CaSnGe₂O₆ (C2/c) / ML-r²SCAN / hole effective mass along [001] 1.00 m0
Au₇H₄Sb₂O₂Se (P2₁) / ML-r2SCAN+rVV10 / stiffness matrix element C66 13.4 GPa